Output of a DFT surrogate for real and hypothetical materials (not calculations)

compound & space group & method & photon energy at which the direct absorption coefficient reaches 10 μm⁻¹ [eV] \\
\hline
AsOBr3 & No. 113 & ML-r2SCAN+rVV10 shifted to the HSE06 gap & 3.6 \\